Surrogate-model predictions

1. HfO2 (Pca21), Nb on Hf's site next to interstitial Mn: surrogate HSE06 pairing energy (Nb(Hf) (q = -3) + Mn(i) (q = -3) → (Nb(Hf)–Mn(i)) (q = -6), positive means attraction) 0.14 eV
2. α-quartz GeO2, niobium on the germanium site neighboring manganese on the germanium site: ML-HSE06 (remark: shallow levels aren't counted) trap level Et − Ev (-/0) 5.33 eV
3. sapphire (Al2O3), sulfur on the oxygen site neighboring phosphorus on the oxygen site: surrogate HSE06 pairing energy (P(O) (q = 0) + S(O) (q = 0) → (P(O)–S(O)) (q = 0), positive means attraction) 0.6 eV
4. sinoite (Si2N2O), magnesium on the silicon site neighboring boron on the silicon site: ML-HSE06 (remark: shallow levels aren't counted) trap level Et − Ev (-/0) 1.45 eV
5. HfZrO4 (Pc), Mg on Zr's site next to N on O's site, an ordered alloy: estimated HSE06 (remark: shallow levels aren't counted) trap depth Ec − Et (0/+) 3.28 eV
6. diamond cubic Si (Fd-3m), In on Si's site next to interstitial N: estimated HSE06 pairing energy (Fermi level in the middle of the gap, positive means attraction) 1.02 eV
7. GaAs, carbon interstitial migration, singly negative: estimated HSE06 migration barrier 0.97 eV
8. ZnO, rhenium interstitial migration, triply positive: ML-r2SCAN migration barrier 1.21 eV
9. 4H-SiC, carbon self-interstitial neighboring antimony on the carbon site: estimated HSE06 pairing energy (neutral pair from neutral constituents, positive means attraction) 1.51 eV
10. BN (P63/mmc), Cu migration by the interstitial mechanism, hexagonal, charge +2: ML-predicted r2SCAN migration barrier 0.23 eV
11. GaN, cobalt interstitial neighboring manganese on the gallium site: surrogate HSE06 pairing energy (Fermi level at the conduction band minimum, positive means attraction) 0.98 eV
12. AlN, chromium interstitial neighboring an aluminum self-interstitial: ML-estimated HSE06 pairing energy (Al(i) (q = -1) + Cr(i) (q = 0) → (Al(i)–Cr(i)) (q = -1), positive means attraction) 1.93 eV
13. cubic BAs, phosphorus on the arsenic site neighboring carbon on the arsenic site: ML-estimated HSE06 pairing energy (neutral pair from neutral constituents, positive means attraction) 0.02 eV
14. Ge, oxygen interstitial neighboring a substitutional zinc impurity: estimated HSE06 (remark: shallow levels aren't counted) trap depth Ec − Et (2-/-) 0.65 eV
15. cubic Sc2O3, lithium on the scandium site neighboring cadmium on the scandium site: surrogate HSE06 pairing energy (Fermi level in the middle of the gap, positive means attraction) -0.39 eV
16. Cu2O (Pn-3m), vacancy of Cu next to interstitial C: surrogate HSE06 pairing energy (v(Cu) (q = -1) + C(i) (q = +2) → (v(Cu)–C(i)) (q = +1), positive means attraction) 3.6 eV
17. c-In2O3, carbon on the oxygen site neighboring silver on the indium site: estimated HSE06 (remark: shallow levels aren't counted) trap level Et − Ev (2+/4+) 1.65 eV
18. InP, chlorine–vacancy pair moving on the phosphorus sublattice, singly positive: ML-estimated r2SCAN migration barrier 2.2 eV
19. molybdenite (MoS2) (No. 194), tungsten on the molybdenum site neighboring rhenium on the molybdenum site: surrogate HSE06 (remark: shallow levels aren't counted) trap level Et − Ev (0/+) 0.98 eV
20. hexagonal La2O3 (No. 164), hafnium on the lanthanum site neighboring carbon on the lanthanum site: ML-estimated HSE06 pairing energy (neutral pair from neutral constituents, positive means attraction) 2.34 eV
21. tetragonal ZrO2, tellurium–vacancy pair moving on the oxygen sublattice, doubly positive: ML-predicted r2SCAN migration barrier 2.93 eV
22. alpha-quartz SiO2 (No. 154), vanadium interstitial neighboring calcium on the silicon site: estimated HSE06 pairing energy (Ca(Si) (q = -2) + vanadium(i) (q = 0) → (Ca(Si)–vanadium(i)) (q = -2), positive means attraction) 0.91 eV
23. rutile SnO2 (No. 136), zirconium on the tin site neighboring magnesium on the tin site: ML-HSE06 pairing energy (Fermi level in the middle of the gap, positive means attraction) 0.26 eV
24. HfSiO4 (No. 141), cobalt interstitial neighboring a missing hafnium atom: ML-HSE06 (remark: shallow levels aren't counted) trap level Et − Ev (3-/2-) 4.34 eV